# Predictions of a model fitted to DFT for possibly hypothetical materials (not calculations)

Within ML-r²SCAN, the (110) surface of Pb2O(SO4) [C2/m] (from the bulk band edges) is found to have an ionization energy of 5.76 eV.

Within ML-r²SCAN+U, a (010)-oriented FeV₃Sb₂(PO₄)₆ surface [P1] (from the bulk band edges) is found to have an ionization energy of 6.40 eV.